Formula & Space group & Functional & Remark & Result \\
\hline
Cr(110) on a LaOCl(001) substrate & - & ML-r²SCAN+rVV10 & this method failed a lab check & work of interfacial separation per unit area 0.74 J/m2 \\
orthorhombic copper palladium bismuth selenide CuPdBiSe$_{2}$ & Cmc2$_{1}$ & ML-HSE & - & predicted electronic band gap 0.00 eV \\
Ra5LaO6 & C2/m & ML-r²SCAN & - & predicted electronic band gap 0.00 eV \\
amorphous TiY alloy (atomic ratio Ti:Y = 58:42) & - & ML-r²SCAN & a learned potential made the glass & ΔE$_{form}$ 0.22 eV per atom \\